Surrogate-model predictions for materials that may not exist (not calculations)

compound & space group & system & theory & remark & result \\
\hline
SiS$_2$ & P2$_1$/c & Si-site Co (Co$_{\mathrm{Si}}$) & ML-r²SCAN with HSE06 band edges & further charges may be stable & (0/+) level relative to the valence band maximum 0.58 eV \\
Ta(110) coating on wurtzite-type ZnO(11$\bar{2}$0) & - & - & ML-r²SCAN+rVV10 with HSE06 band edges & - & electron barrier height -0.26 eV \\